* ZrNiRhCu (C2): ML-DFT (r2SCAN) elastic constant (C13) 141 GPa
* ErV₂P₄O₁₅ (No. 29): ML-hybrid DFT (HSE06) electronic polarisability 27.7 Å³ per formula unit
* Cmcm BaPd(010)/4H SiC(0001)A interface: ML-r²SCAN+rVV10 with HSE06 band edges (remark: this method failed a lab check) hole barrier 1.28 eV
* BaMg2Zr2O7 (I4/mmm): ML-DFT (r2SCAN) elastic constant (C66) 104.7 GPa
* Y₅ZnPt₂ (No. 140): ML-DFT (r2SCAN) interband ε2 (1 eV) 37.8
* Zn₃Al₂TeS₅ (No. 146), at T = 300 K: ML-DFT (r2SCAN) frequency below which heat is carried (90%) 68.0 cm-1
* Ta₂Nb₄Sn₂PbS₁₈ (No. 2): ML-DFT (r2SCAN) hole polaron binding 40 meV
* U2AgV9Se18 (C2/m): ML-DFT (r2SCAN) size of the spin polarisation at Fermi level 98.1 %
* ordered Rb₂PuSn₀.₇₅Ge₀.₂₅S₄ (No. 8): ML-r²SCAN+rVV10 electron density of states mass 12.3 m_e
* ScTaAl5Au5 (P1): ML-DFT (r2SCAN) width of hyperbolic range 0.000 eV
* Ti6Ni16Ge7 (Fm-3m): ML-DFT (r2SCAN) Debye temperature 485 K
* Li₅NaO₂Se (No. 123): ML-r²SCAN+rVV10 hole mass (in the ab plane) 1.18 m_e
* NaNdP₄O₁₂ (No. 2): ML-DFT (r2SCAN) universal anisotropy index 0.94
* AgMg(110) deposited on Ga-terminated Ti₂GaC(0001): ML-r²SCAN+rVV10 (remark: this method failed a lab check) work of adhesion (at most twice the metal's surface energy) 2.16 J/m²
* LaCoCrO₆ (No. 149), at T = 300 K: ML-r²SCAN+U median speed (heat carriers) 2.91 km/s
* Na₂CrF₈ (No. 2): ML-DFT (r2SCAN) distance to the next conduction band of its spin 0.10 eV
* Co2Ti3Sn(PO4)6 (P1): ML-r²SCAN+U distance to the next valence band of its spin 0.272 eV
* Sr₂GaSiP (No. 11): ML-r²SCAN + SOC conduction spin splitting coefficient α 0.0000 eV Å
* Li₁₂MgTlAg₆ (No. 11): ML-DFT (r2SCAN) states at Fermi level 0.330 per eV per atom
* CaOsH₅ (No. 86): ML-r²SCAN + SOC conduction spin splitting 0.0 meV
* Cs₂Pu₂I₇ (No. 65): ML-r²SCAN+rVV10 formation energy with spin-orbit coupling -1.59 eV/atom
* NaLaSe2 (C2/m): ML-r²SCAN+rVV10 and r²SCAN strongest infrared line's intensity 361 km/mol
* Sr2UGeRu2Pb (Cmcm): ML-DFT (r2SCAN) predicted band gap with spin-orbit coupling 0.00 eV
* Ra2PbTeO6 (Fm-3m): ML-r²SCAN + SOC conduction spin splitting 0.0 meV
* Ta4CuNiTe12 (P21/m): ML-r²SCAN+rVV10 and r²SCAN elastic constant (C13) 19 GPa
* K₂Mn₃Cl₈ (No. 166), at T = 300 K: ML-r²SCAN+U isochoric heat capacity 1.45 MJ/(m³ K)
* Ba₂ScYO₅ (No. 74): ML-DFT (r2SCAN) predicted gap slope with log volume 0.18 eV
* YGaO₃ (No. 62): ML-r²SCAN, of the electrons alone, at long wavelengths birefringence 0.035
* Pmmn Cu₃Al(100)/Imm2 SrSi₆N₈(100) interface: ML-r²SCAN+rVV10 with HSE06 band edges (remark: this method failed a lab check) hole barrier 2.34 eV
* Pd₈Te (No. 139): ML-DFT (r2SCAN) colour CIELAB (L*) 85.7
* La₇TaCr₃Si₄ (No. 164): ML-DFT (r2SCAN) lead of parallel spins over the best other order -45 meV per magnetic atom
* TiAl₅Rh₄Au₅ (No. 123): ML-DFT (r2SCAN) elastic constant (C33) 205 GPa